Surrogate-model predictions

- quartz-type GeO2, interstitial Mo atoms, q = +1: ML-r2SCAN energy barrier for diffusion (excluding formation) 1.03 eV
- 3C-SiC, C-site N with an adjacent C vacancy, q = -1: surrogate r2SCAN migration barrier 3.83 eV
- TiO2 in P42/mnm, interstitial germanium diffusion, rutile, charge +2: estimated HSE06 migration energy 1.01 eV
- monoclinic HfO2, vacancy-mediated C_O (V_O partner) [-2]: surrogate HSE06 migration barrier 3.32 eV